The numbers that follow are not calculations or measurements: all are machine-learned estimates of what the specified method would give. Some random noise has been added.

Modelling an extra Zn atom between lattice sites paired with the Cr_i defect at nearest-neighbour distance in zinc-blende BAs with ML-predicted HSE06, one finds that the binding energy (drop in energy from two distant neutral defects to one neutral pair) is about 0.9 eV.
Method: ML-predicted HSE06; property: attachment energy (one extra neutral interstitial joining a neutral cluster, positive if bound); structure: the complex formed when the Cl_i defect joins a vacancy with four Bi on neighbouring lattice sites in Si (Fd-3m); value: about 0.9 eV.
The value we adopt for the ML-predicted r2SCAN+rVV10 film-substrate work of separation (including relaxation, with the impurity remaining on the surface where it is more stable) of IrO2(100) (rutile structure) covered first with C at a dose of 8.3e14 cm^-2 and then with Pt(001) (remark: this method has passed no lab check, and failed one on pairs that react) is 2.4 J/m2.
Going by ML-predicted r2SCAN, the segregation energy (negative when the best interface site is more stable than a site inside the semiconductor) for an interstitial Al atom at an interface site in the MoNi3/Si(110) stack (remark: an idealized interface) should be -3.0 eV.
[ML-predicted r2SCAN+rVV10] The relaxed work of separation for a layer of Ir(111) on a substrate of Al2O3(01-12) (corundum structure) with Cl impurities at 6.2e14 cm⁻² sandwiched between them (remark: this method failed a lab check: a work of adhesion's change between two substrates) is 0.62 J/m².
